# Neural-network predictions for materials that may not exist (not first-principles results)

TaZrB4 in P6/mmm
functional: ML-r2SCAN+rVV10
mean atomic volume: 9.59 Å³/atom

Sr3CaPtO6 in R-3c
functional: ML-r2SCAN
m_e* (DOS): 11.4 m₀